# Properties predicted by machine learning for materials that may not exist (not calculations)

Calculations on Pm-3m TbHg(100) on R-3m B6O(10-11) with ML-r2SCAN+rVV10 (remark: this method failed a lab check) yield a work of interfacial separation of 4.02 J m⁻².
With an ML model of a dielectric-dependent hybrid + spin-orbit coupling, we obtain for the KTaO3/AgTaO3 heterojunction (substrate: BaZrO3(001)) (remark: this method failed a lab check) a valence band offset Ev(KTaO3) − Ev(AgTaO3) of -0.32 eV.